Dy3Er3InGa intermetallic (Cmmm) / ML-r2SCAN / phonon-limited resistivity at 300 K: 100 μΩ cm
Pd(NO3)2 (P21/c), interstitial Pd / ML-r2SCAN with HSE06 band edges (remark: further charges may be stable) / transition level above valence band (+1/0): 1.67 eV